CsDySiSe4 (space group P212121), at 300 K by ML-r²SCAN+rVV10 => isochoric heat capacity Cv 1.3 MJ/(m³ K)
Ag<sub>2</sub>Mg<sub>3</sub>F<sub>8</sub> (space group No. 12), temp. 300 K by ML-r2SCAN => isochoric heat capacity Cv 2.6 MJ/(m³ K)
La<sub>2</sub>SmS<sub>6</sub> (space group No. 42), temp. 300 K by ML-r2SCAN => isochoric heat capacity Cv 1.6 MJ/(m³ K)
ZnSbF<sub>7</sub> (space group No. 74), temp. 300 K by ML-r2SCAN => isochoric heat capacity Cv 2.2 MJ/(m³ K)